| compound | functional | remark | predicted band gap including tail states [eV] |
|---|---|---|---|
| melt-quenched amorphous AlSiYOxNy (Al:Si:Y = 46:41:13, O:N = 75:25) | ML-r²SCAN | a learned potential made the glass | 3.55 |